Surrogate-model predictions for possibly hypothetical materials (not first-principles results):

According to ML-r2SCAN+rVV10, LaTeSb2 (P4/mmm) has a bulk resistivity × electron mean free path of 11.0 ×10⁻¹⁶ Ω m².